Predictions of a model fitted to DFT for possibly hypothetical materials:

Ni1 O1 Y2 in I-4m2 | ML-DFT (r2SCAN) | ΔEf: -1.7 eV per atom
Ac1 O4 P1 in I41/a | ML-hybrid DFT (HSE06) | ε∞: 3.1
La1 Mo1 Ru1 Si2 in I-4m2 | ML-DFT (r2SCAN) | estimated electronic band gap: 0.0 eV
N3 Na1 Zr2 in I4/mmm, Na_{N} | ML-r2SCAN with HSE06 band edges (remark: further charges may be stable) | transition level ε(0/-) measured from the VBM: 2.0 eV
Co2 Hf4 In5 (20-3) surface in P2/m | ML-DFT (r2SCAN) | workfunction: 4.4 eV
Be1 Te2 Zn1 in Cmmm, Te interstitial migration, path: the easiest | ML-HSE06 on a learned potential's paths | migration barrier: 0.1 eV
amorphous Fe92W8 | ML-DFT (r2SCAN) (remark: a learned potential made the glass) | E_form: 0.2 eV per atom
amorphous Ga21Se79 | ML-r2SCAN+D3 (remark: a learned potential made the glass) | E_form: -0.2 eV per atom
MnGa4Sb4S in R3m, (11-20) surface, from the bulk band edges | ML-r2SCAN+rVV10 | ionization potential: 4.6 eV
Rb2NpNb3O12 in R-3m | ML-DFT (r2SCAN) | estimated electronic band gap: 1.1 eV
Ga2 Hf1 In1 in P-4m2 | ML-DFT (r2SCAN) | Drude plasma energy ħΩ_p: 5.4 eV
Al1 Cu5 La12 S28 Si3 in P3 | ML-DFT (r2SCAN) | r2SCAN electronic dielectric constant: 6.9
O5 S2 Tb2 Ti2 in I4/mmm | ML-DFT (r2SCAN) | r2SCAN electronic dielectric constant: 6.2
BiTaF8 in P21/m, (101) surface | ML-r2SCAN+rVV10 | γ_surf: 0.3 J m-2
TiBiOx glass (Ti:Bi = 59:41) | ML-r2SCAN with HSE06's shift (remark: a learned potential made the glass; this method failed a lab check) | estimated optical gap E_opt from Tauc extrapolation: 3.6 eV
Nb32C31 in Pm-3m | ML-DFT (r2SCAN) | G-modulus: 202 GPa
LaNa2MnN4 in Pmn21 | ML-hybrid DFT (HSE06) | estimated electronic band gap: 1.9 eV
largely disordered Y3Ru in contact with a-ZrO2 | ML-DFT (r2SCAN) (remark: a learned potential made the glass) | unrelaxed interfacial separation energy per unit area: 4.8 J m-2
orthorhombic monostrontium ruthenate (010) surface | ML-RPBE | adsorption energy of atomic oxygen at the GGA-RPBE level: 1.2 eV
O6 Rh1 Sc1 Sr2 in Fm-3m | ML-hybrid DFT (HSE06) | estimated electronic band gap: 0.1 eV
Gd(HF)(BF4)2F in P21/m, H migration by the interstitial mechanism, charge: 1, path: the easiest | ML-HSE06 on a learned potential's paths | migration barrier: 0.3 eV
Cu5 F10 Mo2 O15 W3 in P21/c | ML-DFT (r2SCAN) | electron band mass: 9 m₀
Y in the Al matrix (T = 550 K) | ML-DFT (r2SCAN) | free energy change per solute atom on segregation from the bulk to grain boundaries: -0.9 eV
amorphous Sb43Ti28Se28S1 | ML-r2SCAN with HSE06's shift (remark: a learned potential made the glass; this method failed a lab check) | estimated optical gap E_opt from Tauc extrapolation: 1.2 eV